Surrogate-model predictions

Ta(110)/IrSi(011) | surrogate r²SCAN+rVV10 (remark: this method has passed no lab check, and failed one on pairs that react) | interfacial work of separation 4.4 J m⁻²
CoAl(110) on Mo2GaC(10-12) | surrogate r²SCAN+rVV10 | interfacial work of separation 3.1 J m⁻²
TbTe(100) on In4Se3(010) | surrogate r²SCAN+rVV10 (remark: this method failed a lab check: work of separation) | interfacial work of separation 0.4 J m⁻²
Fd-3m YRh2(111) on C2/m TaSb2(10-1) | surrogate r²SCAN+rVV10 | interfacial work of separation 2.6 J m⁻²
ZnSb(010) on In4Sn3O12(001) | surrogate r²SCAN+rVV10 | interfacial work of separation 1 J m⁻²
Pbcn FeAl3Si2(001) on Pm-3m NdZn(100) | surrogate r²SCAN+rVV10 | interfacial work of separation 3 J m⁻²
ScAl3C3(0001) on HfSiO4(100) | surrogate r²SCAN+rVV10 | interfacial work of separation 1.9 J m⁻²
WSi2(001) on Ti(10-11) | surrogate r²SCAN+rVV10 | interfacial work of separation 4.5 J m⁻²
Ti2AlN(10-10) on BaAgP(10-10) | surrogate r²SCAN+rVV10 (remark: this method failed a lab check: work of separation) | interfacial work of separation 0.8 J m⁻²
Fm-3m Co2MnGe(111) on Pnma BaCl2(100) | surrogate r²SCAN+rVV10 (remark: this method failed a lab check: work of separation) | interfacial work of separation 0.8 J m⁻²
Cr3C2(001) on rhombohedral MoS2(0001) | surrogate r²SCAN+rVV10 (remark: this method failed a lab check: work of separation) | interfacial work of separation 1.7 J m⁻²
P63/mmc NiSb(10-10) on R-3m RbLaS2(10-14) | surrogate r²SCAN+rVV10 (remark: this method failed a lab check: work of separation) | interfacial work of separation 0.4 J m⁻²